Machine-learning estimates, not calculations

4H-SiC in P63mc, B on C's site next to interstitial N | surrogate HSE06 | binding energy (positive if they attract) (B_C(0) + N_i(+1) → B_C–N_i(+1)): 2.57 eV
HfSiO4 in I41/amd, Be on Si's site next to Mg on Hf's site | ML-HSE06 | binding energy (positive if they attract) (Fermi level at mid-gap): -1.53 eV
cadmium telluride (CdTe), Cl$_{\mathrm{Te}}$-I$_{\mathrm{Te}}$ pair | ML-predicted HSE06 | binding energy (positive if they attract) (between neutral defects): -0.13 eV
zinc-blende boron arsenide, Na$_{\mathrm{B}}$-Cl$_{\mathrm{i}}$ pair | ML-HSE06 | binding energy (positive if they attract) (Na_B(-1) + Cl_i(0) → Na_B–Cl_i(-1)): 1.71 eV
silicon (Si), Pd$_{\mathrm{Si}}$-Pt$_{\mathrm{Si}}$ pair | ML-estimated HSE06 | binding energy (positive if they attract) (between neutral defects): 1.22 eV
zinc(II) oxide (ZnO), Br$_{\mathrm{O}}$-C$_{\mathrm{O}}$ pair | ML-estimated HSE06 | binding energy (positive if they attract) (Br_O(+1) + C_O(+2) → Br_O–C_O(+3)): -0.38 eV
2H-tungsten disulphide in No. 194, Mo$_{\mathrm{W}}$-Mn$_{\mathrm{i}}$ pair | ML-predicted HSE06 | binding energy (positive if they attract) (Fermi level at the conduction band's bottom): 0.03 eV
aluminum nitride (AlN), Se$_{\mathrm{N}}$-V$_{\mathrm{Al}}$ pair | ML-HSE06 | binding energy (positive if they attract) (Fermi level at mid-gap): 3.4 eV
carbon (C) in No. 227, substitutional vanadium dopant next to a single vacancy | ML-estimated HSE06 | binding energy (positive if they attract) (vanadium_C(0) + v_C(-1) → vanadium_C–v_C(-1)): 8.31 eV
bixbyite scandia, Ga$_{\mathrm{Sc}}$-Mo$_{\mathrm{Sc}}$ pair | estimated HSE06 | binding energy (positive if they attract) (Ga_Sc(0) + Mo_Sc(+1) → Ga_Sc–Mo_Sc(+1)): 0.14 eV
m-hafnia, Mo$_{\mathrm{Hf}}$-W$_{\mathrm{Hf}}$ pair | ML-estimated HSE06 | binding energy (positive if they attract) (Fermi level at mid-gap): -0.01 eV
indium(III) phosphide (InP), Se$_{\mathrm{P}}$-Cr$_{\mathrm{i}}$ pair | ML-estimated HSE06 | binding energy (positive if they attract) (Fermi level at mid-gap): -0.29 eV